Values estimated by a neural network for known or invented materials (not calculations)

According to ML-r²SCAN with HSE06's shift, a-P₅₉Se₂₄S₁₇ (at.%) (remark: a learned potential made the glass; this method failed a lab check) has a predicted Tauc gap of 1.82 eV.

At the ML-r²SCAN with HSE06's shift level, a-(TiO₂)₀.₇₁₉(Y₂O₃)₀.₁₂₄(ZrO₂)₀.₁₁₂(BaO)₀.₀₄₅ (remark: a learned potential made the glass; this method failed a lab check) shows a predicted Tauc gap of 4.25 eV.

At the ML-r²SCAN with HSE06's shift level, a-In₂₉Sb₅₁Te₁₀Se₁₀ (at.%) (remark: a learned potential made the glass; this method failed a lab check) shows a predicted Tauc gap of 0.27 eV.

At the ML-r²SCAN with HSE06's shift level, amorphous Zn36Ge33W16Ga15 oxide (remark: a learned potential made the glass; this method failed a lab check) shows a predicted Tauc gap of 4.12 eV.

At the ML-r²SCAN with HSE06's shift level, a-Hf₀.₈₂Al₀.₁Mg₀.₀₈O₀.₃₂₅N₁.₀₃ (remark: a learned potential made the glass; this method failed a lab check) shows a predicted Tauc gap of 2.97 eV.

According to ML-r²SCAN with HSE06's shift, Ge–Al–Zr–O glass (18.4 at.% Ge, 12.4 at.% Al, 4.6 at.% Zr and 64.6 at.% O) (remark: a learned potential made the glass; this method failed a lab check) has a predicted Tauc gap of 4.87 eV.

According to ML-r²SCAN with HSE06's shift, a-(ZrO₂)₀.₅₇(Ta₂O₅)₀.₁₆₅(Al₂O₃)₀.₁₀₁(BaO)₀.₁₆₅ (remark: a learned potential made the glass; this method failed a lab check) has a predicted Tauc gap of 5.05 eV.

According to ML-r²SCAN with HSE06's shift, a-(SiO₂)₀.₇₁₈(La₂O₃)₀.₂₈₂ (remark: a learned potential made the glass; this method failed a lab check) has a predicted Tauc gap of 6.37 eV.

At the ML-r²SCAN with HSE06's shift level, a-(SiO₂)₀.₅₇₅(TiO₂)₀.₃₂(B₂O₃)₀.₀₆₆(Al₂O₃)₀.₀₃₉ (remark: a learned potential made the glass; this method failed a lab check) shows a predicted Tauc gap of 4.69 eV.

According to ML-r²SCAN with HSE06's shift, a-Ge₂₁As₃₉Te₄₀ (at.%) (remark: a learned potential made the glass; this method failed a lab check) has a predicted Tauc gap of 0.65 eV.

At the ML-r²SCAN with HSE06's shift level, amorphous Nb60Si34Ti6 oxide (remark: a learned potential made the glass; this method failed a lab check) shows a predicted Tauc gap of 4.37 eV.

According to ML-r²SCAN with HSE06's shift, a-(PbO)₀.₈₆(HfO₂)₀.₁₄ (remark: a learned potential made the glass; this method failed a lab check) has a predicted Tauc gap of 2.71 eV.

At the ML-r²SCAN with HSE06's shift level, a-(Al₂O₃)₀.₃₁₆(HfO₂)₀.₅(SiO₂)₀.₁₈₄ (remark: a learned potential made the glass; this method failed a lab check) shows a predicted Tauc gap of 5.89 eV.

According to ML-r²SCAN with HSE06's shift, a-(ZnO)₀.₄₅(SnO₂)₀.₃₆(WO₃)₀.₁₉ (remark: a learned potential made the glass; this method failed a lab check) has a predicted Tauc gap of 3.39 eV.

At the ML-r²SCAN with HSE06's shift level, a-Si₀.₈₇Zr₀.₁₃O₁.₂₄N₀.₅₀₇ (remark: a learned potential made the glass; this method failed a lab check) shows a predicted Tauc gap of 4.22 eV.

According to ML-r²SCAN with HSE06's shift, amorphous Si60Al25Ca15 oxynitride with 16% N (remark: a learned potential made the glass; this method failed a lab check) has a predicted Tauc gap of 5.87 eV.

According to ML-r²SCAN with HSE06's shift, a-La₄₈Sn₉Te₂₅S₁₈ (at.%) (remark: a learned potential made the glass; this method failed a lab check) has a predicted Tauc gap of 1.94 eV.

At the ML-r²SCAN with HSE06's shift level, a-Al₁₈As₁₈Se₆₄ (at.%) (remark: a learned potential made the glass; this method failed a lab check) shows a predicted Tauc gap of 1.75 eV.

According to ML-r²SCAN with HSE06's shift, amorphous Ge41As10Te49 (remark: a learned potential made the glass; this method failed a lab check) has a predicted Tauc gap of 0.41 eV.

At the ML-r²SCAN with HSE06's shift level, a-Ga₀.₈₆Ti₀.₁₄O₁.₀₆₅N₀.₃₃₆ (remark: a learned potential made the glass; this method failed a lab check) shows a predicted Tauc gap of 3.36 eV.

According to ML-r²SCAN with HSE06's shift, a-Ge₁₅Te₆₆S₁₉ (at.%) (remark: a learned potential made the glass; this method failed a lab check) has a predicted Tauc gap of 0.69 eV.

According to ML-r²SCAN with HSE06's shift, a-(SrO)₀.₇₅(P₂O₅)₀.₂₅ (remark: a learned potential made the glass; this method failed a lab check) has a predicted Tauc gap of 6.01 eV.

According to ML-r²SCAN with HSE06's shift, amorphous Zn52Y48 oxynitride with 44% N (remark: a learned potential made the glass; this method failed a lab check) has a predicted Tauc gap of 2.69 eV.

According to ML-r²SCAN with HSE06's shift, a-(BaO)₀.₄₇₃(SiO₂)₀.₄₅₂(B₂O₃)₀.₀₇₅ (remark: a learned potential made the glass; this method failed a lab check) has a predicted Tauc gap of 5.93 eV.